Machine-learning estimates for materials that may not exist (not simulated directly).

We ran ML-r2SCAN on thorium chromium cobalt selenide (ThCrCoSe4) (Cmc2_1, orthorhombic) and found that its plasma frequency is 0.80 eV.